ML estimates

* La2H2Pb3W2O14 in R-3m: ML-r2SCAN+rVV10 modulus of rigidity (G) 44.9 GPa
* AgNbO3/LaAl0.25Lu0.75O3 heterojunction (substrate: SrZr0.5Hf0.5O3(001)): an ML model of a dielectric-dependent hybrid + SOC (remark: this method failed a lab check) conduction-band offset (second layer minus the first layer) 3.76 eV
* C7H3BaNO4 in C2/c, monoclinic: ML-r2SCAN+rVV10 effective mass (holes) 9.1 m_e
* Br2NpS2 in C2/m, monoclinic, (100) face: ML-r2SCAN+rVV10 surface energy σ 0.15 J/m2
* InSc3Zr2 in Pmc21, orthorhombic: ML-r²SCAN unscreened plasma frequency 1.86 eV
* HfSi2/BP(110) Schottky junction: ML-r²SCAN energy per unit interface area 1.31 J/m2
* CaCl7Nb in Pa-3, cubic, oxygen-for-chlorine substitution (O_{Cl}): ML-HSE (remark: further charges may be stable) trap level E_t − E_v (+/0) 1.18 eV
* Mg3Ru4Ga in Im-3m, (310) surface: ML-GGA-PBEsol surface energy σ 1.85 J/m2
* I2Lu2O5Ra3 in I4/mmm, tetragonal: ML-r²SCAN enthalpy of formation -3.07 eV/atom
* Cl2IPb in C2/m, monoclinic: ML-r2SCAN+rVV10 enthalpy of formation -0.90 eV/atom
* TlAsS2(001)/CaSe(100) interface: ML-r2SCAN+rVV10 with HSE06 band edges valence-band offset (film minus the substrate) -0.33 eV
* AgMg(110)/TiO2(110) (rutile type) interface: ML-r2SCAN+rVV10 (remark: this method failed a lab check) reversible work per unit area to separate the interface into two free surfaces 1.73 J/m2
* As3BiGe4Sb in R3m, rhombohedral: ML-r2SCAN+rVV10, from the Fermi surface ⟨ω_p⟩ 3.54 eV
* AlP(110)/Sr2B2O5(101) interface: ML-r2SCAN+rVV10 with HSE06 band edges valence-band offset (film minus the substrate) 2.82 eV
* amorphous Nb47Mo44Si9 oxide: ML-r2SCAN+rVV10 (remark: a learned potential made the glass) dens. 4.10 g cm⁻³
* Zr3As2 in R-3m, (10-14) surface: ML-r²SCAN ΔE_ads(CH3) at the r²SCAN level -0.44 eV
* Ta4Nb5 in I4/mmm: ML-r2SCAN, quasi-harmonic to first order average linear CTE at 300 K (r2SCAN) 7.0 10⁻⁶/K
* TaPd4 in I4/m, (110) surface: ML-r²SCAN E_vac − E_F 4.42 eV
* Tl(0001)/ThH2-type Pt2Si(100) interface: ML-r2SCAN+rVV10 (remark: this method failed a lab check) reversible work per unit area to separate the interface into two free surfaces 1.78 J/m2
* B3O6P in C2, monoclinic: ML-r²SCAN ε_∞ 2.69
* NiO5Sr4 in R-3, rhombohedral: ML-r2SCAN+U predicted band gap 3.07 eV
* BeLaO6Sb3Te6W in Pc, monoclinic: ML-HSE predicted band gap 0.61 eV
* Cr8IrRuV2 in R3m, rhombohedral: ML-r²SCAN predicted band gap 0.00 eV
* β-Al0.5Ga1.5O3/β-In2O3 heterojunction (substrate: β-Ga2O3(010)): an ML model of a dielectric-dependent hybrid + SOC (remark: this method failed a lab check) conduction-band offset (second layer minus the first layer) -1.95 eV
* amorphous Fe60Ni13Na15Zr12: ML-r²SCAN (remark: a learned potential made the glass) dens. 6.15 g cm⁻³
* FeGa3Pt4 in R3, rhombohedral, (12-38) face: ML-r²SCAN surface energy σ 1.39 J/m2
* CsY2InSe4 in Pm: ML-r²SCAN predicted band gap 1.50 eV
* InMg2N4Ta in Pmn21, orthorhombic, aluminum-for-magnesium substitution (Al_{Mg}): ML-r2SCAN with HSE06 band edges (remark: further charges may be stable) trap level E_t − E_v (+/0) 3.43 eV
* LaNbO4(010) with a Pt(110) overlayer: ML-r2SCAN+rVV10 with HSE06 band edges (remark: this method failed a lab check) Schottky barrier to the conduction band 1.61 eV
* Cl6InNa3 in P-31c, trigonal: ML-HSE predicted band gap 5.27 eV
* ordered ZnTe0.5Se0.5 in I-42d, tetragonal, interstitial zinc diffusion, ion charge: 2, path: the easiest: ML-HSE06 on a learned potential's paths activation energy for migration 0.43 eV
* La0.5Bi0.5AlO3/LaAlO3 heterojunction (substrate: SrTiO3(001)): an ML model of a dielectric-dependent hybrid + SOC (remark: this method failed a lab check) conduction-band offset (second layer minus the first layer) 1.02 eV